Estimates, from a fitted model

In addition, the ML-estimated thermal expansion coefficient of Mg₃Fe₂Sn₃O₁₂ is 9.6 ppm/K. In addition, the ML-estimated thermal expansion coefficient of Ti6SiB4Ir is 5.1 ppm/K.